compound & symmetry & case & functional & phononic thermal diffusivity [mm²/s] \\
\hline
potassium lithium aluminum phosphide (K2LiAlP2) & Ibam, orthorhombic & at 300 kelvin & ML-r2SCAN & 2.5 \\